# Estimates from a network trained on simulations (not simulated directly)

formula  symmetry  case  theory  ionization potential (IP) [eV]
Sr2SbI  R-3m  (0001) surface  ML-r2SCAN+rVV10  4.41
Bi$_2$Te$_3$ (dibismuth tritelluride)  P2$_1$/c, no. 14  (011)-oriented surface  ML-r2SCAN+rVV10  5.16
(110) Cr$_2$MnNi$_3$O$_8$ surface  Imma, no. 74  -  ML-r2SCAN+U  5.06
Sr4ZnS5  I4/m  (310) surface  ML-r2SCAN+rVV10  4.67
(110) H$_6$PdRa$_2$ surface  Fm$\bar{3}$m, no. 225  -  ML-r2SCAN+rVV10  4.70
(311) Cs$_5$Te$_5$Zn$_2$ surface  C2/m, no. 12  -  ML-r2SCAN+rVV10  3.51
(010) HfLu$_2$O$_6$Zn surface  P2$_1$/c, no. 14  -  ML-r2SCAN+rVV10  6.41
Na2WO4  Fddd  (131) surface  ML-r2SCAN meta-GGA  7.03
KLiSn2Te3  Pmn21  (110) surface  ML-r2SCAN+rVV10  4.28
(01$\bar{1}$8) N$_4$Ti$_2$Zr surface  R$\bar{3}$, no. 148  -  ML-r2SCAN meta-GGA  4.86
(101) BiLi$_7$S$_2$ surface  P4$_1$2$_1$2, no. 92  -  ML-r2SCAN+rVV10  3.54
SrTiO3  P63/mmc  (10-12) surface  ML-r2SCAN meta-GGA  5.93